These calculated values have been blurred a little, so none is exact

| formula | case | functional | migration barrier (along [0 0 1]) [eV] |
|---|---|---|---|
| polar orthorhombic HfO2 | Al_i carrying total charge +1 | approximate HSE06 | 2.24 |